Neural-network predictions for possibly hypothetical materials:

When SeCoF6 (space group P-1) is calculated with ML-HSE06, the optical permittivity ε_opt is 2.51.